Estimates, from a fitted model

For each compound: ML-estimated band gap energy [eV]; ML-estimated atomic volume Ω [Å³ per atom]
Pb0.73Sn0.27Te, 0.11, 32.8
BiSe0.68S0.32I, 1.31, 31.4
Mg1.8In0.2Si, 0.71, 21.5
Cs2Pd3Se4, 1.40, 28.7
hexagonal Ba5Sb3 (P6_3/mcm, no. 193), 0.56, 42.2
Ba2.7Ca0.3P3ClO10, 7.01, 16.17
Cs3Bi0.74Sb1.26Br9, 2.40, 38.4
Hf0.48Si0.52O2, 7.75, 10.72
Li0.75Ag0.2PbTe1.98S0.02, 0.36, 29.4
monoclinic LaScS3 (C2/m, no. 12), 2.11, 22.5
La2PdPbO5 (P4/mbm), 1.96, 15.29
NaTiSe1.85O0.15, 0.78, 20.5
Na4GeSe4, 2.47, 25.9
Cu1.6Ag6.4GeS6, 1.19, 19.41
Rb2NbAgS0.05Se3.95, 2.10, 32.4
Si2As3, 1.10, 21.6
AsO5TlZr, 3.81, 15.81
Ni2W3O8, 1.86, 10.60
Zn0.83Cd0.17O, 2.80, 12.63
Ba4NaB3O9, 5.07, 14.75
NaCeSe4, 1.42, 26.5
Ga4ClI3S4, 3.08, 29.0
CsPr0.4Sm0.6S2, 3.34, 30.6
NaCl0.6Br0.4O3, 6.26, 14.63
Zr1.5Sn0.5Se3, 0.66, 25.3
Rb(TmS2)2, 2.65, 25.8
Sr2LaO4, 4.52, 16.97
La4GaSbS9, 2.27, 24.1
Cs2IrBr6, 1.41, 33.5
LiAgO, 2.23, 13.66
Sr2ZrO4, 5.24, 15.08
Ba0.9Ca2.1Dy2P4S16, 3.11, 23.5